ML-r2SCAN meta-GGA gives a neutral Y vacancy in YO₂ [C2/m] (under yttrium-rich conditions) an energy of formation of 13.9 eV.